Formula & Space group & Theory & Volume [Å³/atom] \\
\hline
Y4Co2Ag3Pt6Au & P4/mmm & ML-r2SCAN & 18.0 \\
Tm$_{3}$ScO$_{6}$ & #148 & ML-r2SCAN & 13.7 \\